Values estimated by a neural network for materials that may not exist (not first-principles results).

Compound  Symmetry  Case  Theory  E_form [eV]
Y3Ag2Al7  R-3m, rhombohedral  neutral Ag vacancy, in the silver-rich limit  ML-DFT (r2SCAN)  1.0
Ba2Hg2P2S  R-3m, rhombohedral  neutral S vacancy, in the sulfur-rich limit  ML-r²SCAN+rVV10  4.2
Nb3As2  Ia-3d, cubic  neutral As vacancy, in the arsenic-rich limit  ML-DFT (r2SCAN)  3.0
BiInS  C2/m, monoclinic  neutral S vacancy, in the sulfur-rich limit  ML-r²SCAN+rVV10  2.5